Surrogate-model predictions.

When KSbSe2 (space group C2/c) (evaluated at temperature T = 300 K) is calculated with ML-r²SCAN, the isotopically pure lattice thermal conductivity is 0.83 W/(m K). We ran ML-r²SCAN on La4AmSc2VO13 (space group P21/m) and found that its mean lattice thermal conductivity with one isotope of each element at 300 K by the Boltzmann equation in r2SCAN is 2.39 W/(m K). We ran ML-r2SCAN+U on the yttrium gallium oxide YGaO3 (space group P63cm) (evaluated at temperature T = 300 K) and found that its isotopically pure lattice thermal conductivity is 11.3 W/(m K). We ran ML-r²SCAN on the calcium gadolinium vanadium oxide Ca2GdVO6 (space group Cmc21) (evaluated at temperature T = 300 K) and found that its isotopically pure lattice thermal conductivity is 2.55 W/(m K). When LiInSe2 (space group P-4m2) is calculated with ML-r²SCAN, the mean lattice thermal conductivity with one isotope of each element at 300 K by the Boltzmann equation in r2SCAN is 10.3 W/(m K). When Pb2TeO5 (space group C2/c) is calculated with ML-r²SCAN, the mean lattice thermal conductivity with one isotope of each element at 300 K by the Boltzmann equation in r2SCAN is 1.37 W/(m K). When Rb2PdCl4 (space group P4/ncc) (at 300 K) is calculated with ML-r²SCAN, the isotopically pure lattice thermal conductivity is 0.57 W/(m K). When Ba6Sm3TaNb2O18 (space group Fm-3m) is calculated with ML-r²SCAN, the mean lattice thermal conductivity with one isotope of each element at 300 K by the Boltzmann equation in r2SCAN is 1.95 W/(m K). We ran ML-r²SCAN on Na2MnPdW2O9 (space group C2/c) (at 300 K) and found that its isotopically pure lattice thermal conductivity is 2.30 W/(m K). We ran ML-r²SCAN on SrTi2Zn6TcO13 (space group P-1) (evaluated at temperature T = 300 K) and found that its isotopically pure lattice thermal conductivity is 3.22 W/(m K). When Mg2BSbN4 (space group Pmn21) (evaluated at temperature T = 300 K) is calculated with ML-r²SCAN, the isotopically pure lattice thermal conductivity is 33 W/(m K). We ran ML-r²SCAN on K3Na3Sb6MoO21 (space group R-3m) and found that its mean lattice thermal conductivity with one isotope of each element at 300 K by the Boltzmann equation in r2SCAN is 2.15 W/(m K). We ran ML-r2SCAN+U on the gadolinium yttrium iron oxide Gd3YFe4O12 (space group Pm) (evaluated at temperature T = 300 K) and found that its isotopically pure lattice thermal conductivity is 4.8 W/(m K). When CaGeP2 (space group I-42d) is calculated with ML-r2SCAN+rVV10, the mean lattice thermal conductivity with one isotope of each element at 300 K by the Boltzmann equation in r2SCAN is 1.63 W/(m K). When Ba3SrCa2W2O12 (space group P-1) (evaluated at temperature T = 300 K) is calculated with ML-r²SCAN, the isotopically pure lattice thermal conductivity is 1.30 W/(m K). We ran ML-r²SCAN on ScRhF6 (space group R-3) (at 300 K) and found that its isotopically pure lattice thermal conductivity is 8.4 W/(m K).